These calculated values have been blurred a little, so none is exact

Calculations on N on O's site next to Sn on Si's site in α-quartz SiO2 with approximate HSE06 (remark: the host may rearrange around N_O–Sn_Si(+2)) yield a binding energy for N_O(+1) + Sn_Si(0) + h⁺ → N_O–Sn_Si(+2) of 0.75 eV.
With approximate HSE06, we obtain for an interstitial H atom with a single As atom replacing Ga as its nearest neighbour in zinc-blende GaAs (F-43m) a complex binding energy, As_Ga(0) + H_i(+1) → As_Ga–H_i(+1) of 1.54 eV.
With approximate HSE06, we obtain for substitutional O on the N site paired with C substituting for Si at nearest-neighbour distance in beta-Si3N4 (remark: the host may rearrange around O_N(-1)) a pair binding energy at total charge -1 of 2.6 eV.
With approximate HSE06, we obtain for a single B atom replacing Al in the first coordination shell of substitutional Hf on the Al site in wurtzite AlN a E_B (neutral) of 0.48 eV.